Predictions of a model fitted to DFT for possibly hypothetical materials

When HfO2 (001) [P4_2/nmc] on Ba2ZnSb2 (010) [Ibam] is calculated with ML-r2SCAN+rVV10 with HSE06 band edges, the valence band offset (HfO2 relative to Ba2ZnSb2) is -4.78 eV.
We ran ML-r²SCAN on La6FeCoAu (Ama2) and found that its G-modulus is 11.4 GPa.
We ran ML-HSE06 on (NF3)(CF4) (R3m) and found that its predicted band-gap energy is 9.58 eV.
We ran ML-r2SCAN+rVV10 with HSE06 band edges on Fm-3m Ag(110) on P63/mmc BN(0001) (remark: this method failed a lab check) and found that its ΦBn is 2.16 eV.
We ran ML-HSE06 with spin–orbit coupling on the In0.125Al0.25Ga0.625As–MgTe0.1875Se0.8125 heterointerface on a (001) CdS0.5Se0.5 substrate (remark: this method failed a lab check) and found that its conduction band offset (MgSe0.8125Te0.1875 relative to In0.125Al0.25Ga0.625As) is 0.70 eV.
We ran ML-r2SCAN+rVV10 on ZrN (100) [Fm-3m] covered by AlAs (110) [F-43m] (remark: this method failed a lab check) and found that its separation work is 1.18 J m-2.
When monolayer MoSSe (S side down) on Sb(01-12) is calculated with ML-r2SCAN+rVV10, the unrelaxed separation energy per unit area is 0.37 J m-2.
When melt-quenched amorphous P70Ta17Li13 is calculated with ML-r²SCAN (remark: a learned potential made the glass), the energy of formation ΔEf is -0.31 eV/atom.